Surrogate-model predictions

[estimated r2SCAN+rVV10] P21/c Co2Al9(001) on Pm-3m BaZrO3(100) (remark: this method failed a lab check: work of separation): work of separation (WoS) = 1.8 J/m^2
[estimated r2SCAN+rVV10] Ag(110) (Fm-3m)/WN(10-12) (P-6m2) interface: work of separation (WoS) = 2.6 J/m^2
[estimated r2SCAN+rVV10] P4/mcc NbTe4(110) on Pm-3m Ca3SnO(110) (remark: this method failed a lab check: work of separation): work of separation (WoS) = 1.2 J/m^2
[estimated r2SCAN+rVV10] Ti2GaN(10-11) (P63/mmc)/Ir(111) (Fm-3m) interface: work of separation (WoS) = 4.4 J/m^2
[estimated r2SCAN+rVV10] Nb3S4(10-10) (P63/m)/AgScO2(01-12) (R-3m) interface (remark: this method failed a lab check: work of separation): work of separation (WoS) = 1.3 J/m^2
[estimated r2SCAN+rVV10] Bi(0001)/B-type pentoxide-structured Ta2O5(100) (remark: this method failed a lab check: a work of adhesion's change between two substrates): interfacial cleavage energy = 0.3 J/m^2
[estimated r2SCAN+rVV10] LaSn3(111) (Pm-3m)/Al(111) (Fm-3m) interface: work of separation (WoS) = 1.4 J/m^2
[estimated r2SCAN+rVV10] Pd(110) (Fm-3m)/Ta3B2(110) (P4/mbm) interface: work of separation (WoS) = 5.2 J/m^2